Estimates, from a fitted model

# ML-estimated highest zone-centre phonon frequency [cm⁻¹]; ML-estimated formation energy [eV/atom]; ML-estimated Young's modulus E [GPa]; ML-estimated bulk modulus [GPa]
Ba3Mn2O7, 694, -2.6, 132, 105
Cs0.2K0.8LuS2, 290, -2.1, 75, 48.3
PrAlCl6, 402, -2.3, 28.6, 24.2
NiPbS3, 402, -0.39, 60, 45.1
Sr3Lu2N2O9, 1084, -2.6, 119, 102
Rb7Te2Br15, 191, -1.4, 15.4, 12.2
AsIn3P2, 320, -0.35, 81, 65
Na5CuSSe2, 317, -1.1, 38.3, 29.0
Rb3PSe3 (R3m, no. 160), 381, -1.1, 17.6, 14.9
Li2CrMo2O8, 908, -2.2, 97, 73
Sr2Fe0.3525Pb0.1175Ni0.5Te0.94O6, 753, -2.3, 139, 141
SrZr(SiO3)3, 1091, -3.4, 151, 117
CaIr0.19Nb0.81O3, 835, -3.0, 174, 149
Pd2B3, 829, -0.17, 209, 220
PbH2CBrS3, 2461, -0.24, 24.5, 20.0
CsCrS2O6, 1098, -1.8, 44.3, 30.0
Ba2MgAs2, 250, -1.2, 52, 37.1
LaLuB4S9, 819, -1.2, 67, 57
CrCuTe2 (I-42d), 247, -0.29, 61, 52
La3Mg2Mn3Sb3O20, 760, -2.5, 190, 151
TbOF, 495, -4.2, 181, 140
Rb3AsO8, 893, -1.2, 31.2, 29.8
NaLaMo2O8 (I41/a, no. 88), 891, -2.5, 81, 76
Nd0.5FeTiPbBi0.5O6, 727, -2.3, 136, 121